Surrogate-model predictions

With ML-estimated r2SCAN+rVV10, we obtain for silver(100) grown on platinum(100) a work of separation of 3.84 J/m².
Calculations on scandium dodecaboride (100) grown on Sr$_{3}$BiN(100) with ML-estimated r2SCAN+rVV10 (remark: this method failed a lab check: work of separation) yield a work of separation of 2.05 J/m².
Calculations on V$_{3}$S(100) grown on ruthenium ditelluride (100) with ML-estimated r2SCAN+rVV10 (remark: this method failed a lab check: work of separation) yield a work of separation of 2.27 J/m².
With ML-estimated r2SCAN+rVV10, we obtain for Mo$_{3}$Te$_{4}$(10$\bar{1}$1) grown on monoclinic bismuth vanadate (010) (remark: this method failed a lab check: work of separation) a work of separation of 0.6 J/m².
Calculations on trigonal silicon nitride (10$\bar{1}$0) grown on SiGe(110) with ML-estimated r2SCAN+rVV10 yield a work of separation of 2.38 J/m².
With ML-estimated r2SCAN+rVV10, we obtain for P-6m2 MoC(11-20) on P-3m1 Er2O2Se(01-11) (remark: this method failed a lab check: work of separation) a work of separation of 1.44 J/m².
Calculations on MgAu(110) grown on indium antimonide (111)A with ML-estimated r2SCAN+rVV10 (remark: this method failed a lab check: work of separation) yield a work of separation of 1.04 J/m².
With ML-estimated r2SCAN+rVV10, we obtain for HgCdTe$_{2}$(100) [zincblende (110)] grown on magnesium fluoride (110) a work of separation of 0.52 J/m².
Calculations on bismuth(0001) grown on Nb$_{3}$B$_{2}$(111) with ML-estimated r2SCAN+rVV10 yield a work of separation of 2.08 J/m².
Calculations on iron(100) grown on sodium yttrium sulfide (10$\bar{1}$4) with ML-estimated r2SCAN+rVV10 (remark: this method failed a lab check: work of separation) yield a work of separation of 1.3 J/m².
With ML-estimated r2SCAN+rVV10, we obtain for zirconium tritelluride (001) grown on NaMgAs(001) (remark: this method failed a lab check: work of separation) a work of separation of 0.4 J/m².
Calculations on gold(100) grown on barium fluoride (111) with ML-estimated r2SCAN+rVV10 (remark: this method failed a lab check: work of separation) yield a work of separation of 0.48 J/m².
Calculations on gallium(III) selenide (010) grown on copper zinc germanium sulfide (110) with ML-estimated r2SCAN+rVV10 yield a work of separation of 0.9 J/m².
With ML-estimated r2SCAN+rVV10, we obtain for molybdenum digermanide (100) grown on beryllium oxide (10$\bar{1}$0) (remark: this method failed a lab check: work of separation) a work of separation of 0.48 J/m².
Calculations on Cmcm VB(010) on P42/mnm CoF2(101) with ML-estimated r2SCAN+rVV10 (remark: this method failed a lab check: work of separation) yield a work of separation of 2.66 J/m².
With ML-estimated r2SCAN+rVV10, we obtain for tantalum monoboride (001) grown on zirconium disilicide (001) a work of separation of 3.93 J/m².
Calculations on tantalum hemicarbide (10$\bar{1}$0) grown on AuZn(100) with ML-estimated r2SCAN+rVV10 yield a work of separation of 4.16 J/m².
Calculations on rhenium(10$\bar{1}$0) grown on titanium monoboride (210) with ML-estimated r2SCAN+rVV10 yield a work of separation of 5.73 J/m².
Calculations on Pnma SrHfO3(010) on I4/mmm Ba3In2O6(001) with ML-estimated r2SCAN+rVV10 yield a work of separation of 2.75 J/m².
Calculations on the antimony(0001)/scheelite-type strontium molybdate (112) interface with ML-estimated r2SCAN+rVV10 (remark: this method failed a lab check: a work of adhesion's change between two substrates) yield a work of separation of 0.32 J/m².
With ML-estimated r2SCAN+rVV10, we obtain for Ti$_{3}$AlN(110) grown on potassium niobate (100) (remark: this method failed a lab check: work of separation) a work of separation of 1.03 J/m².
With ML-estimated r2SCAN+rVV10, we obtain for the strontium(001)/lithium metasilicate-type lithium metasilicate (100) interface (remark: this method failed a lab check: a work of adhesion's change between two substrates) a work of separation of 0.34 J/m².
With ML-estimated r2SCAN+rVV10, we obtain for Pd(111) on NiGe(210) (MnP structure) (remark: this method has passed no lab check, and failed one on pairs that react) a work of separation of 3.4 J/m².
With ML-estimated r2SCAN+rVV10, we obtain for NbGa$_{3}$(001) grown on ScRh$_{3}$(100) a work of separation of 5.5 J/m².